Surrogate-model predictions for possibly hypothetical materials (not simulated directly):

Calculations on P63/mmc Nb2AlC(0001) on P-3m1 SrMg2As2(10-11), fit 3 with ML-r2SCAN+rVV10 with HSE06 band edges (remark: this method failed a lab check) yield an electron barrier of 0.19 eV.
With ML-r2SCAN+rVV10 with HSE06 band edges, we obtain for P63/mmc Ti(10-11) on P-62m CaP(10-10) (remark: this method failed a lab check) an electron barrier of 0.15 eV.
Calculations on cubic SrHg(110)/cubic silver molybdate (110) with ML-r2SCAN+rVV10 with HSE06 band edges (remark: this method failed a lab check) yield an electron barrier of 1.13 eV.
With ML-r2SCAN+rVV10 with HSE06 band edges, we obtain for cubic silver(111)/trigonal Mg4Ta2O9(0001), lattice match 2 (remark: this method failed a lab check) an electron barrier of 2.95 eV.